# Output of a DFT surrogate for known or invented materials (not calculations)

1. Lu₄N₅Ta (C2/m, monoclinic), (312̄) surface: ML-r²SCAN work function 1.83 eV
2. CsO₆Ta₂Zr (P6̄2m, hexagonal), (0001) surface: ML-r²SCAN work function 1.55 eV